## anatase-type titanium dioxide (001)–copper(111) interface
ML-r2SCAN+rVV10 with HSE06 band edges results
Ec − EF at the interface: 0.2 eV

## amorphous Cu46Si44P10 oxide
ML-r²SCAN results
remark: a learned potential made the glass
static dielectric constant ε0: 6.5

## Sc5Si3 contact to silicon(111), with segregated In
ML-r²SCAN results
areal energy density of the interface: 0.7 J m-2

## MnBO3 (space group P21/m)
ML-r²SCAN results
electron effective mass m*: 2.2 m_e

## LiGeBO4 (space group I-4, tetragonal), substitutional chromium on the germanium site (Cr_Ge), under the most favorable growth conditions for the defect
ML-r2SCAN with HSE06 band edges results
remark: further charges may be stable
formation energy with the Fermi level at midgap: 0.9 eV

## Ni5Ga3 contact to 6H-SiC(000-1)
ML-r²SCAN results
areal energy density of the interface: 1.4 J m-2

## BaIr2 (space group Fd-3m, cubic), neutral iridium-site vacancy (V_Ir), Ir-rich conditions
ML-r²SCAN results
formation energy E_f: 0.6 eV

## DyLuSnO4 (space group C2/m, monoclinic)
ML-r²SCAN results
ε∞: 4.9

## Bi2PdO4 (space group P4/ncc, tetragonal), (001) face
ML-r²SCAN results
ionization potential (IP): 4.2 eV

## Nd2Zr2O5Te2 (space group I4/mmm, tetragonal)
ML-HSE06 results
ε∞: 5.8

## ordered Ba0.5Ca0.5ZrO3 (space group Imm2, orthorhombic)
ML-r2SCAN+rVV10 results
modulus of rigidity (G): 85 GPa

## La2Tc2Pd3Rh3S2 (space group F-43m, cubic)
ML-r²SCAN results
plasma energy: 2.3 eV